Surrogate-model predictions for possibly hypothetical materials (not simulated directly)

| compound | symmetry | method | estimated VBM–CBM gap [eV] |
|---|---|---|---|
| BaAlON | Pca21 | ML-r2SCAN | 2.62 |
| rhombohedral Nb2O3Gd3 | R-3m | ML-r2SCAN | 0.00 |
| trigonal MnNbCl6 | P-31c | ML-r2SCAN | 0.46 |
| orthorhombic Ba8Zr3TiSe4Te12 | Cmmm | ML-vdW-DF3-opt2 | 0.00 |